Task: estimate the ML-r2SCAN+rVV10 result for CsRb2TaSe4 (space group Fdd2).
Answer: shear modulus 6.1 GPa

Task: estimate the ML-r²SCAN result for CdAl2Na2K2CO8 (space group P-1).
Answer: shear modulus 26.9 GPa

Task: estimate the ML-r²SCAN result for Ti3CoZn4 intermetallic (space group Pmmm).
Answer: shear modulus 57 GPa

Q: What does ML-r2SCAN+U give for Ca14Zr13H4O38 (space group Pm)?
A: The shear modulus is 74 GPa.